Estimates, from a fitted model

ML-estimated linear thermal expansion coefficient (Fe1.75Na0.25N0.658C0.262): 30.2 10⁻⁶ K⁻¹
ML-estimated C44 (MnMgCu2): 82 GPa